{"compound": "orthorhombic La2Ir2Cu", "space_group": "Immm", "method": "ML-r2SCAN", "bulk modulus divided by modulus of rigidity": 4.68}
{"compound": "tetragonal Y7Cu2PdPt2", "space_group": "P-4", "method": "ML-r2SCAN", "bulk modulus divided by modulus of rigidity": 3.60}
{"compound": "cubic ZnLa2O4", "space_group": "Fd-3m", "method": "ML-r²SCAN+rVV10", "bulk modulus divided by modulus of rigidity": 2.68}
{"compound": "tetragonal Sr6CaZnO8", "space_group": "I-42m", "method": "ML-r2SCAN", "bulk modulus divided by modulus of rigidity": 1.72}
{"compound": "tetragonal YSr4Sn5", "space_group": "P4/mmm", "method": "ML-r2SCAN", "bulk modulus divided by modulus of rigidity": 1.75}
{"compound": "hexagonal Mo2VAl3", "space_group": "P63/mmc", "method": "ML-r2SCAN", "bulk modulus divided by modulus of rigidity": 1.59}
{"compound": "orthorhombic AgIrFe3", "space_group": "Cmcm", "method": "ML-r2SCAN", "bulk modulus divided by modulus of rigidity": 3.26}
{"compound": "rhombohedral CaNd2FeO6", "space_group": "R3", "method": "ML-r²SCAN+U", "bulk modulus divided by modulus of rigidity": 2.57}
{"compound": "trigonal La3Bi2S", "space_group": "P-3m1", "method": "ML-r²SCAN+rVV10", "bulk modulus divided by modulus of rigidity": 1.76}
{"compound": "tetragonal MnIr4Al5", "space_group": "P4/mmm", "method": "ML-r2SCAN", "bulk modulus divided by modulus of rigidity": 1.65}
{"compound": "trigonal GaMgTe4", "space_group": "P-3m1", "method": "ML-r²SCAN+rVV10", "bulk modulus divided by modulus of rigidity": 2.78}
{"compound": "La4SnMn2Te", "space_group": "I-4m2", "method": "ML-r²SCAN+rVV10", "bulk modulus divided by modulus of rigidity": 1.87}
{"compound": "monoclinic Mg3Si2As4", "space_group": "C2/c", "method": "ML-r2SCAN", "bulk modulus divided by modulus of rigidity": 1.69}
{"compound": "hexagonal Ba2Sc3Nb6Ge2B8", "space_group": "P63/mmc", "method": "ML-r2SCAN", "bulk modulus divided by modulus of rigidity": 1.48}
{"compound": "monoclinic CsGeSe2", "space_group": "C2/m", "method": "ML-r²SCAN+rVV10", "bulk modulus divided by modulus of rigidity": 2.03}
{"compound": "tetragonal Zr3V2Zn", "space_group": "P4/mmm", "method": "ML-r2SCAN", "bulk modulus divided by modulus of rigidity": 2.27}
{"compound": "rhombohedral Ca3Y2Cu5Ge6", "space_group": "R3m", "method": "ML-r2SCAN", "bulk modulus divided by modulus of rigidity": 1.68}
{"compound": "monoclinic Zr7Sc14TiNiSb21", "space_group": "P21", "method": "ML-r2SCAN", "bulk modulus divided by modulus of rigidity": 1.70}
{"compound": "orthorhombic Mg15Cu10Ag6Sn9Pd5", "space_group": "Pmm2", "method": "ML-r2SCAN", "bulk modulus divided by modulus of rigidity": 2.35}
{"compound": "Sr8Rh16Al31", "space_group": "P1", "method": "ML-r2SCAN", "bulk modulus divided by modulus of rigidity": 1.91}
{"compound": "orthorhombic VCr2Mo", "space_group": "Immm", "method": "ML-r2SCAN", "bulk modulus divided by modulus of rigidity": 1.61}
{"compound": "orthorhombic Ba3PbS5", "space_group": "Pnma", "method": "ML-r²SCAN+rVV10", "bulk modulus divided by modulus of rigidity": 1.89}
{"compound": "monoclinic TaNb6Mo2", "space_group": "C2/m", "method": "ML-r2SCAN", "bulk modulus divided by modulus of rigidity": 4.82}
{"compound": "hexagonal Li2CaCrC2H2", "space_group": "P63/mmc", "method": "ML-r2SCAN", "bulk modulus divided by modulus of rigidity": 1.234}
{"compound": "monoclinic Be2InSe3", "space_group": "Cc", "method": "ML-r2SCAN", "bulk modulus divided by modulus of rigidity": 1.87}
{"compound": "GaSnO", "space_group": "R-3m", "method": "ML-r²SCAN+rVV10", "bulk modulus divided by modulus of rigidity": 2.79}
{"compound": "Gd3CoAl3Ge2", "space_group": "P-62m", "method": "ML-r2SCAN", "bulk modulus divided by modulus of rigidity": 1.32}
{"compound": "trigonal Gd3Ho14Pt12Rh24", "space_group": "P-31m", "method": "ML-r2SCAN", "bulk modulus divided by modulus of rigidity": 2.70}
{"compound": "tetragonal Y5Rh4Ir", "space_group": "P4/mmm", "method": "ML-r2SCAN", "bulk modulus divided by modulus of rigidity": 3.36}
{"compound": "Sr2Cu3PbSn4", "space_group": "P-4m2", "method": "ML-r2SCAN", "bulk modulus divided by modulus of rigidity": 2.68}
{"compound": "orthorhombic Tm4Al4NiRh3", "space_group": "Pnma", "method": "ML-r2SCAN", "bulk modulus divided by modulus of rigidity": 3.09}
{"compound": "Zn2GeAl4", "space_group": "R-3m", "method": "ML-r2SCAN", "bulk modulus divided by modulus of rigidity": 3.10}